Machine-learning estimates, not calculations

Q: What does ML-estimated r²SCAN+rVV10 give for CuPN$_{2}$ (101) covered by Na$_{3}$OCl (100)?
A: The W$_{sep}$ is 1.8 J/m^2.

Q: What does ML-estimated r²SCAN+rVV10 give for SiO$_{2}$ (001) [P4$_{1}$2$_{1}$2] covered by BaPd (010) (remark: this method failed a lab check: work of separation)?
A: The W$_{sep}$ is 2.1 J/m^2.

Q: What does ML-estimated r²SCAN+rVV10 give for CoSi (100) covered by MnGa (001)?
A: The W$_{sep}$ is 3.6 J/m^2.

Q: What does ML-estimated r²SCAN+rVV10 give for Fm-3m LaS(100) on Fd-3m YIr2(100)?
A: The W$_{sep}$ is 2.1 J/m^2.